Formula, Space group, Case, Method, γ_surf [J m-2]
Nd₂Co₂Ru, Immm, (011) facet, ML-DFT (r2SCAN), 1.22